Compound & Theory & Remark & Electron barrier height [eV] \\
\hline
monolayer GaTe supported on Ru(11-20) & ML-r2SCAN+rVV10 with HSE06 band edges & this method failed a lab check & 0.88 \\
monolayer ZrNCl supported on HfSiS & ML-r2SCAN+rVV10 with HSE06 band edges & this method failed a lab check & 0.30 \\
monolayer PdS2 on MoSi2(110) & ML-r2SCAN+rVV10 with HSE06 band edges & this method failed a lab check & 0.67 \\
monolayer α-In$_{2}$Se$_{3}$ (tetrahedral In down) supported on Ca$_{2}$N & ML-r2SCAN+rVV10 with HSE06 band edges & this method failed a lab check & 0.28 \\
monolayer MoTe2 on Re(10-10) & ML-r2SCAN+rVV10 with HSE06 band edges & this method failed a lab check & 0.69 \\
monolayer GaS supported on ZrTe$_{2}$ & ML-r2SCAN+rVV10 with HSE06 band edges & this method failed a lab check & 1.41 \\
monolayer ZrS$_{3}$ supported on ZrN(100) & ML-r2SCAN+rVV10 with HSE06 band edges & this method failed a lab check & 0.19 \\
monolayer MoS2 on Ru(11-20) & ML-r2SCAN+rVV10 with HSE06 band edges & this method failed a lab check & 0.95 \\
monolayer phosphorene supported on Rh(100) & ML-r2SCAN+rVV10 with HSE06 band edges & this method failed a lab check & 0.38 \\
monolayer PtSe2 on Td-WTe2 & ML-r2SCAN+rVV10 with HSE06 band edges & this method failed a lab check & 0.74 \\
monolayer arsenene on Nb(110) & ML-r2SCAN+rVV10 with HSE06 band edges & this method failed a lab check & 0.86 \\
monolayer Bi$_{2}$Te$_{3}$ supported on NbC(100) & ML-r2SCAN+rVV10 with HSE06 band edges & this method failed a lab check & -0.86 \\
monolayer MoSe$_{2}$ supported on PtTe & ML-r2SCAN+rVV10 with HSE06 band edges & this method failed a lab check & 1.01 \\
monolayer SnSe$_{2}$ supported on TaSe$_{2}$ & ML-r2SCAN+rVV10 with HSE06 band edges & this method failed a lab check & 0.52 \\
monolayer MoSSe (S side down) supported on Ru(10-11) & ML-r2SCAN+rVV10 with HSE06 band edges & this method failed a lab check & 0.74 \\
monolayer PtS$_{2}$ supported on Y(10-10) & ML-r2SCAN+rVV10 with HSE06 band edges & this method failed a lab check & 1.76 \\
monolayer TiS3 on Pd(110) & ML-r2SCAN+rVV10 with HSE06 band edges & this method failed a lab check & 0.35 \\
monolayer ZrSe$_{2}$ supported on Tl(0001) & ML-r2SCAN+rVV10 with HSE06 band edges & this method failed a lab check & 0.21 \\
monolayer SnO supported on Sb(01-12) & ML-r2SCAN+rVV10 with HSE06 band edges & this method failed a lab check & 1.90 \\
monolayer InSe on ZrC(100) & ML-r2SCAN+rVV10 with HSE06 band edges & this method failed a lab check & 0.10 \\
monolayer SnS$_{2}$ supported on Os(10-10) & ML-r2SCAN+rVV10 with HSE06 band edges & this method failed a lab check & 0.84 \\
monolayer BiOBr supported on AuAl$_{2}$(111) & ML-r2SCAN+rVV10 with HSE06 band edges & this method failed a lab check & -0.49 \\
monolayer PbI$_{2}$ supported on VS$_{2}$ & ML-r2SCAN+rVV10 with HSE06 band edges & this method failed a lab check & 1.37 \\
monolayer ZrNCl supported on ZrSiTe & ML-r2SCAN+rVV10 with HSE06 band edges & this method failed a lab check & 0.34 \\